Estimated by a model fitted to DFT

Q: What does ML-estimated r2SCAN+rVV10 give for a film of bcc Na (110) on A15 Nb3Au (100)?
A: The work of interfacial separation is 1.47 J/m2.

Task: estimate the ML-estimated r2SCAN+rVV10 result for a film of cubic YPt3 (110) on tetragonal KN3 (112) (remark: this method failed a lab check: work of separation).
Answer: work of interfacial separation 1.07 J/m2

Q: What does ML-estimated r2SCAN+rVV10 give for Ca(001) on AlF3(01−12) (rhombohedral trifluoride structure) (remark: this method failed a lab check: a work of adhesion's change between two substrates)?
A: The work of separation (WoS) is 1.09 J/m2.

Q: What does ML-estimated r2SCAN+rVV10 give for I4/mmm Ba2ZrO4(110) on Cmc21 Zn2PN3(100)?
A: The work of interfacial separation is 0.95 J/m2.

Q: What does ML-estimated r2SCAN+rVV10 give for a film of tetragonal NbP (103) on tetragonal ScVO4 (101) (remark: this method failed a lab check: work of separation)?
A: The work of interfacial separation is 0.69 J/m2.

Task: estimate the ML-estimated r2SCAN+rVV10 result for a film of hexagonal Ru (0001) on fcc Rh (100).
Answer: work of interfacial separation 5.21 J/m2

Task: estimate the ML-estimated r2SCAN+rVV10 result for Pm-3m LaCd(100) on Im-3m Li(110).
Answer: work of interfacial separation 1.38 J/m2

Q: What does ML-estimated r2SCAN+rVV10 give for a film of monoclinic InNbO4 (010) on orthorhombic PtF4 (010)?
A: The work of interfacial separation is 1.18 J/m2.